{"compound": "hexagonal GaSnV4C2", "space_group": "P-6m2, no. 187", "system": "(0001) face", "method": "an ML model of the study of adsorption in HSE06 (starting from r2SCAN's structures)", "adsorption energy of OH by HSE06 [eV]": -2.03}
{"compound": "tetragonal Ni2HfB2", "space_group": "I4/mmm, no. 139", "system": "(110) face", "method": "an ML model of the study of adsorption in HSE06+D4 (starting from r2SCAN's structures)", "adsorption energy of H by HSE06+D4 [eV]": -1.01}